compound & symmetry & method & lowest bare plasma energy over all polarisations [eV] \\
\hline
La2Mg4AsPd12W2 & P3 & ML-r2SCAN & 1.83 \\
SmAlBi & P6$_3$/mmc & ML-r2SCAN & 2.45 \\
Sr$_2$Mg$_5$Si$_5$Ag$_4$ & P6mm & ML-r2SCAN & 1.42 \\
Y9Sc4Sn2Ru6 & P63/mmc & ML-r2SCAN & 1.46 \\
ordered ScNi$_2$Ga$_{1.5}$In$_{0.5}$ & P$\bar{4}$m2 & ML-r2SCAN & 3.69 \\
Y$_4$Ni$_4$Bi$_3$Sb$_5$ & P$\bar{4}$m2 & ML-r2SCAN+rVV10 & 2.27 \\
Ca$_2$In$_3$Zn & P6$_3$/mmc & ML-r2SCAN & 3.15 \\
Sc4LiNi & I422 & ML-r2SCAN & 1.87 \\
PdCu$_2$Zn & P4/mmm & ML-r2SCAN & 5.50 \\
Pd$_8$RhCu$_3$ & P4/mmm & ML-r2SCAN & 4.86 \\
Li5Ca10Ga6AgAu2 & I4/mcm & ML-r2SCAN & 1.74 \\
Y$_2$ZrBi & Cmcm & ML-r2SCAN & 1.41 \\